Rough figures, taken from calculations and perturbed at random

approximate HSE06 predicts that Ta on the Hf sublattice adjacent to In substituting for Hf in monoclinic HfO2 (P21/c) has a complex binding energy for total charge +1 of 0.01 eV.
approximate HSE06 predicts that C on Ga's site next to S on N's site in wurtzite GaN (P63mc) (remark: the host may rearrange around C_Ga–S_N(0)) has a binding energy (positive if they attract) (C_Ga(+1) + S_N(+1) + 2 e⁻ → C_Ga–S_N(0)) of 1.52 eV.